Estimates, from a fitted model

Columns: ML-estimated refractive index; ML-estimated Debye temperature Θ_D [K]
cubic Cu1.41Co1.59O4 (Fd-3m, No. 227): 3.02, 444
Li0.102Cs0.018CoO2: 2.97, 394
SrZnI4: 1.99, 128
Na1.24In0.96Sn0.76O4: 1.87, 416
Cs2CdS2O8: 1.60, 255
Nd3AuO6: 2.20, 346
CaSi2Ag9P3O17: 1.90, 291
BaAs2O6: 1.77, 413
K3FeC6As6: 2.40, 195
MgGeP2 (magnesium germanium diphosphide): 2.95, 400
Hf3Ca4.75Ni0.25F22: 1.37, 353
tetragonal Na5Ga0.24Al2.76F14 (P4/mnc, No. 128): 1.34, 439
La2Br0.6Cl0.4CN3: 2.19, 288
RbHgBrF8: 1.55, 159
AlSbAsP: 3.97, 269